- hexagonal MgB2(0001) on top of rhombohedral CaPdF6(12-32): ML-r2SCAN+rVV10 with HSE06 band edges (remark: this method failed a lab check) Schottky barrier Φ_n 1.1 eV
- P4/mmm CoPt(101) on P4mm BaTiO3(110): ML-r2SCAN+rVV10 with HSE06 band edges (remark: this method failed a lab check) Schottky barrier Φ_n 0.2 eV
- D022 NbGa3(112) on top of tetragonal WO3(001): ML-r2SCAN+rVV10 with HSE06 band edges (remark: this method failed a lab check) Schottky barrier Φ_n -0.7 eV
- Fm-3m TbAs(100) on F-43m ScNiSb(110): ML-r2SCAN+rVV10 with HSE06 band edges (remark: this method failed a lab check; 4f levels left out) Schottky barrier Φ_n 0.3 eV
- tetragonal Mn2Au(001) on top of cubic antiperovskite Ca3PN(110): ML-r2SCAN+rVV10 with HSE06 band edges (remark: this method failed a lab check) Schottky barrier Φ_n 1.3 eV
- AlB2-type ThNi2(0001) on top of brownmillerite-type Ca2Al2O5(010): ML-r2SCAN+rVV10 with HSE06 band edges (remark: this method failed a lab check) Schottky barrier Φ_n 1.8 eV
- tetragonal MnAl(201) on top of zinc-blende ZnTe(110): ML-r2SCAN+rVV10 with HSE06 band edges (remark: this method failed a lab check) Schottky barrier Φ_n 0.9 eV
- hexagonal Ru(10-11) on top of cubic PoO2(110): ML-r2SCAN+rVV10 with HSE06 band edges (remark: this method failed a lab check) Schottky barrier Φ_n -0.1 eV